Values estimated by a neural network for real and hypothetical materials (not calculations)

rhenium(0001) on top of Ta-ended Ta2AlC(0001) (211 MAX type) / ML-r2SCAN+rVV10 (remark: this method failed a lab check) / interfacial work of separation 5.84 J m-2